Surrogate-model predictions

When a complex of La replacing a Hf atom and a Be interstitial in monoclinic HfO2 is calculated with ML-predicted HSE06, the binding energy (positive if they attract) (between neutral defects) is 3.59 eV.
We ran ML-predicted HSE06 on S occupying one O site with substitutional Zn on the Al site as its nearest neighbour in alpha-Al2O3 (R-3c) and found that its binding energy of the pair in charge state +3 is 2.77 eV.
When the F_C-Sb_C complex in 4H-SiC is calculated with estimated HSE06, the binding energy, neutral complex from neutral partners is 2.21 eV.